According to ML-r²SCAN and HSE06, K3Gd(NbO4)2 [P21/m, #11] has an ε∞ of 3.0. At the ML-r²SCAN with hybrid band edges level, the interface between B0.7Ga0.3O1.5 and Si (remark: a learned potential made the glass; this method failed a lab check) shows a CBO (B0.7Ga0.3O1.5 relative to Si) of 1.8 eV.